At the ML-r2SCAN+rVV10 level, CsScCl2F2 [P4/mmm] shows a conduction-band effective mass of 2.4 m₀.
At the ML-HSE06 level, LaMnO4 [Pnnm] shows a conduction-band effective mass of 3 m₀.
At the ML-r²SCAN level, Sm3NiAlO7 [P6_3] shows a conduction-band effective mass of 8 m₀.
According to ML-r2SCAN+rVV10, O16H20CuN14 [P-1] has a conduction-band effective mass of 20 m₀.
According to ML-r²SCAN, RbAlPH [P6_3mc] has a conduction-band effective mass of 0.4 m₀.
According to ML-r2SCAN+U, BaMnVF7 [I4/mcm] has a conduction-band effective mass of 26 m₀.
At the ML-r2SCAN+U level, Ca3Zn2V3O12 [I4_1/acd] shows a conduction-band effective mass of 14 m₀.
According to ML-r²SCAN, KY2NbO6 [C2/m] has a conduction-band effective mass of 3 m₀.
At the ML-r2SCAN+rVV10 level, Tl2HgCl2F2 [I4/mmm] shows a conduction-band effective mass of 0.6 m₀.
At the ML-HSE06 with spin-orbit coupling where it matters, over all directions level, InGeTe [R-3m] shows a conduction-band effective mass of 0.08 m₀.
At the ML-r²SCAN level, AgH7C5O2 [P2_1/c] shows a conduction-band effective mass of 2.2 m₀.
According to ML-r2SCAN+rVV10, InAlSnO5 [P2_1/c] has a conduction-band effective mass of 0.3 m₀.
At the ML-HSE06 with spin-orbit coupling where it matters, over all directions level, Al4SiO4 [Pnma] shows a conduction-band effective mass of 0.5 m₀.
At the ML-r²SCAN level, Li2BeF4 [P2_1/c] shows a conduction-band effective mass of 0.7 m₀.
At the ML-r2SCAN+rVV10 level, HgYAuTe2Se [Cmcm] shows a conduction-band effective mass of 0.27 m₀.
According to ML-r2SCAN+rVV10, ZnHPO4·H2O [P-1] has a conduction-band effective mass of 0.5 m₀.
According to ML-r2SCAN+rVV10, Rb4As2S5 [Cm] has a conduction-band effective mass of 1.2 m₀.
According to ML-r2SCAN+rVV10, K4GeSe4 [Pnma] has a conduction-band effective mass of 0.7 m₀.
At the ML-r2SCAN+rVV10 level, Na2CdTeS [P3m1] shows a conduction-band effective mass of 0.19 m₀.
According to ML-r2SCAN+rVV10, CsCd(NO3)Br2 [P-3m1] has a conduction-band effective mass of 2.0 m₀.
According to ML-r2SCAN+rVV10, CdSnPbS3 [Cmmm] has a conduction-band effective mass of 0.25 m₀.
At the ML-r2SCAN+rVV10 level, Rb3NaErVS6 [P3_2] shows a conduction-band effective mass of 3 m₀.
According to ML-r2SCAN+U, FeIn2CrO6 [P1] has a conduction-band effective mass of 8 m₀.
At the ML-r²SCAN level, Sr4Ti5Sn4O22 [C2/m] shows a conduction-band effective mass of 1.5 m₀.